Estimates, from a fitted model

# ML-estimated formation enthalpy [eV/atom]; ML-estimated bulk modulus K [GPa]
rubidium tin trichloride (space group Pna2$_{1}$), -1.59 15.9
GdO, -3.13 150
F$_{4}$FeK$_{2}$, -2.83 48.3
AlFeSi$_{2}$, -0.29 151
As$_{4}$Fe$_{3}$Na$_{3}$O$_{16}$, -1.72 74
AsDy$_{3}$In$_{3}$O$_{11}$Rb, -2.65 140
EuI$_{7}$Sn, -0.85 11.5
Li5Ga3Au2F20, -2.53 45.3
AlFO, -3.73 156
Ce5Ir3, -0.72 70
GeLi$_{2}$, -0.35 36.8
AlBr$_{3}$Cl$_{4}$FeRb, -1.48 12.3
Eu2Mn2O7 (space group Fd-3m), -2.69 205
Ag$_{2}$PdS$_{2}$, -0.23 69
germanium dichloride, -0.91 19.2
ytterbium dioxide, -3.15 177
Li$_{16.42}$Si$_{3.97}$Ge$_{0.03}$, -0.24 28.1
MgGeS2, -1.00 50
NbAl$_{0.78}$Cu$_{1.22}$, -0.27 161
O$_{9}$P$_{2}$Se$_{2}$, -1.67 43.3
HoBrO, -3.29 46.6
MgNaVO4, -2.63 83
Sr3Er3CoPO11, -3.30 124
Pd$_{2}$Sn$_{3}$, -0.51 99
B$_{3}$C$_{3}$N$_{7}$, -0.30 42.2
CeF4Li, -4.02 75
Hf$_{7}$Rh$_{3}$, -0.66 133
Co$_{15}$Si$_{4}$, -0.26 206
cesium tetrabromopalladate(II), -1.44 10.6
Au$_{2}$O$_{5}$Si, -1.13 82
In$_{0.9}$B$_{0.1}$N, -0.14 144
EuO$_{6}$SnV, -2.70 140